Machine-learning estimates, not calculations

When interstitial zinc diffusion in ZrO2 (P21/c) (monoclinic, charge +2) is calculated with ML-estimated HSE06, the migration barrier is 2.19 eV.

We ran ML-HSE06 on the +1 state of W on interstitial sites in BeO (wurtzite) and found that its rate-limiting migration barrier is 1.95 eV.

We ran estimated HSE06 on Pd in interstitial configuration with charge +1 in ZrSiO4 (zircon-type) and found that its hopping barrier for long-range diffusion is 0.46 eV.

We ran surrogate r2SCAN on interstitial Co diffusion in InGaAs2 (P-4m2) (ordered zinc-blende, charge +2) and found that its kinetic barrier to long-range diffusion is 0.44 eV.

When the Cl interstitial [+1] in La2O3 (P-3m1) (hexagonal) is calculated with estimated r2SCAN, the migration barrier is 1.2 eV.

We ran estimated r2SCAN on Br_int with charge +1 in ZnS (F-43m) (zinc-blende) and found that its migration enthalpy is 0.7 eV.

We ran estimated HSE06 on Si(Zn) diffusing via V(Zn) carrying total charge -2 in ZnSe (zinc-blende) and found that its migration barrier is 1.66 eV.

When Se migration by the vacancy mechanism in AlN (P63mc) (wurtzite, on N's site, paired with a vacancy of N, charge 0) is calculated with ML-predicted r2SCAN, the migration enthalpy is 5.28 eV.

We ran ML-estimated HSE06 on Hf_i, q = 0 in InP (zinc-blende) and found that its migration barrier is 1.44 eV.

When La_int, q = +1 in zinc-blende GaSb is calculated with estimated HSE06, the migration barrier is 1.22 eV.

When the F interstitial carrying total charge +1 in SiO2 (α-quartz) is calculated with surrogate r2SCAN, the migration barrier is 1.18 eV.

When C on Te moving with a neighbouring V_Te with charge 0 in ZnTe (zinc-blende) is calculated with estimated HSE06, the migration enthalpy is 1.91 eV.

We ran ML-estimated r2SCAN on vacancy-mediated Ba_Zn (V_Zn partner) [-2] in ZnO (wurtzite) and found that its migration barrier is 1.58 eV.

We ran surrogate r2SCAN on the Fe interstitial with charge 0 in cuprite Cu2O and found that its migration barrier is 0.51 eV.

When H_C–V_C pair carrying total charge +1 in SiC (P63mc) (4H) is calculated with ML-estimated HSE06, the migration barrier is 2.96 eV.

We ran surrogate r2SCAN on Br(O) diffusing via V(O) in the +1 charge state in rutile SnO2 and found that its hopping barrier for long-range diffusion is 3.04 eV.